Machine-learning estimates for real and hypothetical materials:

In0.375Al0.1875Ga0.4375As0.5625Sb0.4375/In0.1875Al0.8125As0.5Sb0.5, coherently strained to (110)-oriented InP | ML-HSE06 with spin–orbit coupling (remark: this method failed a lab check) | electron barrier from the first layer into the second 0.3 eV
Co2In3 (P-3m1), Co–In exchange defect, charge: 0 | ML-r²SCAN | energy to exchange two nearby atoms 1.5 eV